A fitted model's guesses for known or invented materials (not simulated directly).

Calculations on Sr2GdLuV2O8 in P1 with ML-DFT (r2SCAN) yield a m<sub>e</sub>* of 3.1 m_0.

With ML-r²SCAN with HSE06 band edges, we obtain for Si on P's site in Be2SnGeP4 in P-4m2 (remark: further charges may be stable) a (-1/0) level relative to the valence band maximum of 0.27 eV.

Calculations on crystalline Sb3Cd on amorphous ZrO2 with ML-DFT (r2SCAN) (remark: a learned potential made the glass; this method failed a lab check) yield an EWF of 4.40 eV.

With ML-r²SCAN+rVV10 with HSE06 band edges, we obtain for a film of trigonal Te(10-10) on monoclinic Ga<sub>2</sub>O<sub>3</sub>(100), fit 2 a valence band step from Ga<sub>2</sub>O<sub>3</sub> to Te of 3.26 eV.

Calculations on RuRhGa2 in P4/mmm with ML-DFT (r2SCAN) yield a plasma frequency of 5.83 eV.

With ML-r²SCAN+U+rVV10, we obtain for MnH2Cl2 in C2/m, no. 12 a m<sub>e</sub>* of 2.07 m_0.

Calculations on a N-on-O substitution in ZnO in No. 186 with ML-hybrid DFT (HSE06) (remark: further charges may be stable) yield a (0/+1) level relative to the valence band maximum of 0.44 eV.

With ML-DFT (r2SCAN), we obtain for the a-SiO<sub>2</sub>/a-HfO<sub>2</sub> interface with Mg–Sm oxide interlayer (cation ratio 50:50) (remark: a learned potential made the glass; this method failed a lab check; the HfO2 is largely crystalline) a Vth change of -0.430 V.

Calculations on rhombohedral B<sub>6</sub>P(01-12) with a cubic PtP<sub>2</sub>(110) overlayer with ML-r²SCAN+rVV10 (remark: this method failed a lab check) yield an interfacial work of separation of 2.90 J/m².

With ML-DFT (r2SCAN), we obtain for YLa<sub>2</sub>Si<sub>2</sub> in No. 12 a shear modulus of elasticity of 34.9 GPa.

Calculations on a Bi-on-K antisite defect in K<sub>8</sub>Bi<sub>2</sub>Po in No. 71 (growth conditions giving the lowest defect formation energy) with ML-r²SCAN+rVV10 with HSE06 band edges (remark: further charges may be stable) yield a ΔH<sub>f</sub> (E<sub>F</sub> = E<sub>VBM</sub> + E<sub>g</sub>/2) of 1.03 eV.

With ML-r²SCAN+rVV10 with HSE06 band edges, we obtain for bcc Mo(110)/tetragonal BAsO<sub>4</sub>(100) (remark: this method failed a lab check) an n-type Schottky barrier of 1.98 eV.

With ML-GW (G₀W₀@r²SCAN), we obtain for Bi<sub>4</sub>MgTe<sub>7</sub> in No. 8 an estimated band gap E<sub>g</sub> of 0.88 eV.

Calculations on the Si(110)–HfB<sub>2</sub> interface, with Li segregated at the interface with ML-DFT (r2SCAN) yield an interface energy of 1.57 J/m².

Calculations on YbAl<sub>2</sub>Se<sub>4</sub> in No. 66 with ML-hybrid DFT (HSE06) yield an estimated band gap E<sub>g</sub> of 2.77 eV.

With ML-r²SCAN+rVV10 with HSE06 band edges, we obtain for a Sn-on-In substitution in In<sub>2</sub>AlSb<sub>3</sub> in No. 119 (remark: further charges may be stable) a (-1/0) level relative to the valence band maximum of 1.06 eV.